Estimates, from a fitted model

compound | ML-estimated band gap [eV]
manganese silver tin sulfide (MnAg2SnS4), 1.87
HLi2NbO3, 2.39
rubidium magnesium niobium oxide (Rb2MgNb2O7), 4.26
zero-dimensional perovskite Cs4SnBr6, 3.67
NbCsSe2S7, 1.77
Rb2BaNb1.9As0.1Se11, 1.48
LiBi3Tm2Br2O7, 2.79
AgCa4ClO4, 3.85
potassium tantalum niobium sulfide (K6Ta3.1Nb0.9S22), 1.95
rubidium lithium indium chloride (Rb2LiInCl6), 5.07
silver gallium indium selenide (AgGa0.7In0.3Se2), 1.61
Ba2BCl0.95Br0.05N2, 3.47
BiH12Hf5Se2I3, 1.30
Hg2.5Sn0.5AsS4Cl, 2.24
cubic rubidium thallium sulfide (RbTlS2) (Fm-3m, #225), 2.22
Ce2Bi3S7I, 1.04
Ga0.9Sb1.1Se0.15, 0.60
yttrium indium copper oxide (YInCu2O5), 2.17
K1.15Cs0.1Bi7.25Pb3.5Se15, 0.46
cadmium copper telluride (Cd0.9716Cu0.0284Te), 1.48
neodymium niobium sulfide (NdNb3S9), 0.92
PHoS, 1.29
tin palladium selenide (SnPdSe4), 0.79
K3MoClO4, 4.65
orthorhombic CsGdZn0.92Cd0.08Te3 (Cmcm, #63), 2.09
ZnHg3(SF2)2, 2.63
Sr0.07Pb0.93Se (Fm-3m), 0.34
cesium sodium indium bromide (Cs2NaInBr6), 3.53
silver barium vanadium oxide (Ag2BaV4O12), 1.84
rubidium aluminum tin sulfide (RbAlSn2S6), 2.71
Cd2H8SiSe8, 2.68
Ge0.0309Sn0.9991Te, 0.23